A fitted model's guesses for materials that may not exist (not calculations).

We ran ML-r2SCAN on Ta21Ti7Mo4 (space group R-3m) and found that its cohesion energy is 6.97 eV atom⁻¹.
When Rb2CuSi2Ge4H6Rh2 (space group I4/m) is calculated with ML-r2SCAN+rVV10, the cohesion energy is 3.56 eV atom⁻¹.
We ran ML-r2SCAN on Sc2Y3Ti (space group C2/c) and found that its cohesion energy is 4.07 eV atom⁻¹.
We ran ML-r2SCAN on Hf2TeS2 (space group Immm) and found that its cohesion energy is 5.65 eV atom⁻¹.
When Cd6Zn2O (space group P21/c) is calculated with ML-r2SCAN+rVV10, the cohesion energy is 1.87 eV atom⁻¹.
We ran ML-r2SCAN+rVV10 on Bi2MnSnS6 (space group Pnnm) and found that its cohesion energy is 3.63 eV atom⁻¹.
We ran ML-r2SCAN+rVV10 on Ba6BiSb2At3 (space group C2/m) and found that its cohesion energy is 3.66 eV atom⁻¹.
When HfSnF6 (space group P4/ncc) is calculated with ML-r2SCAN+rVV10, the cohesion energy is 5.45 eV atom⁻¹.